These calculated values have been blurred a little, so none is exact

approximate HSE06 predicts that the nearest-neighbour configuration of one Al atom in place of a host Hf atom and a single Ta atom replacing Hf in m-HfO2 has a binding energy (positive if they attract) (between neutral defects) of 4 eV.